These calculated values have been blurred a little, so none is exact

approximate HSE06 gives Al on Ge's site next to Al on Ge's site in rutile GeO2 [P42/mnm] a CBM-referenced depth of ε(0/-1) of 3.59 eV.

approximate HSE06 gives the Cl_O substitutional defect next to substitutional Ga on the Zr site in monoclinic ZrO2 [P21/c] a binding energy of the complex formed via Cl_O(-1) + Ga_Zr(-1) → Cl_O–Ga_Zr(-2) of 1.31 eV.

approximate r2SCAN gives interstitial As in the -1 charge state in cubic BN a migration enthalpy (in all three dimensions) of 6.3 eV.

approximate HSE06 gives the N vacancy and the C-on-N substitution side by side in wurtzite GaN (remark: the host may rearrange around C_N(+3)) a binding energy (Fermi level at the valence band's top) of 0.17 eV.

approximate r2SCAN predicts that Se migration by the vacancy mechanism in Si [Fd-3m] (diamond-cubic, on Si's site, paired with a vacancy of Si, charge 0, unpaired electrons: 2) (remark: If the spin changes on the way, to 0 unpaired electrons, the barrier in r2SCAN could be as low as 2.00 eV; If the spin changes on the way, to 0 unpaired electrons, the barrier in HSE06 could be as low as 2.01 eV) has a kinetic barrier to long-range diffusion (in all three dimensions) of 1.98 eV.

approximate HSE06 gives the Hf_Al-V_O complex in α-Al2O3 an energy of the -1/-2 transition above the valence band top of 7.24 eV.

approximate HSE06 predicts that Al on Hf's site next to Si on Hf's site in Hf0.5Zr0.5O2 in hafnia's polar orthorhombic form, with Hf and Zr in alternate (001) planes has a thermodynamic charge transition level (0/-1) from the valence band of 0.77 eV.

approximate HSE06 gives the Y monovacancy adjacent to the Al_Y substitutional defect in bixbyite Y2O3 (remark: the host may rearrange around Al_Y–v_Y(-1)) a binding energy (attraction positive) for Al_Y(0) + v_Y(-1) → Al_Y–v_Y(-1) of 1.7 eV.

approximate HSE06 predicts that S on As's site next to interstitial H in zinc-blende GaAs has a +2/0 thermodynamic level below the CBM of 0.83 eV.

approximate r2SCAN gives C_int with charge -2 in BAs (zinc-blende) a hopping barrier for long-range diffusion (at least along [0 0 1]) of 1.53 eV.

approximate r2SCAN predicts that In(i) in the +1 charge state in zinc-blende GaP has a kinetic barrier to long-range diffusion (in all three dimensions) of 1.09 eV.

approximate HSE06 gives interstitially diffusing N with charge +3 in TiO2 [P42/mnm] (rutile) a migration enthalpy (in all three dimensions) of 1.12 eV.